Throughout this document, values are a machine-learned model's estimates of what the named functional would produce, not calculations or measurements. Some random noise has been added.

In the surrogate DFT (r2SCAN) description of a-PrYO$_{3}$ on Ge(100) with substitutional Si on the Ge site at the interface (remark: an idealized interface; a learned potential made the glass), the energy of segregation (dopant at the optimal interface site minus dopant in the semiconductor) is -1.1 eV.
The entry for an interstitial Li atom at the interface of LaCu$_{2}$ on Si(100) (remark: an idealized interface) records the surrogate DFT (r2SCAN) segregation energy per dopant atom as about -1.4 eV.
Within surrogate DFT (r2SCAN), the dopant segregation energy for interstitial Cl at the interface that Si(111) forms with PtGe (remark: an idealized interface) comes to about -2.2 eV.
Surrogate DFT (r2SCAN) best-site segregation energy (interface minus semiconductor interior) for substitutional Al where Rh meets Si(100) (remark: an idealized interface): -1.03 eV.
Here the segregation energy per dopant atom for an interface between TaGe$_{2}$ and Si(110) containing the Se_Si substitutional defect (remark: an idealized interface) is given by surrogate DFT (r2SCAN) as -2.56 eV.
When Ge on the Si sublattice placed at the YTe-on-Si(111) interface (remark: an idealized interface) is treated with surrogate DFT (r2SCAN), the segregation energy (minimum dopant energy over interface sites minus its energy within the semiconductor) is -0.45 eV.
For the Ti_i defect at the V$_{3}$Si (A15)/SiGe(100) interface (remark: an idealized interface), the interface segregation energy (referenced to the dopant inside the semiconductor, negative if the best interface site attracts it) at the surrogate DFT (r2SCAN) level of theory is about -2.12 eV.
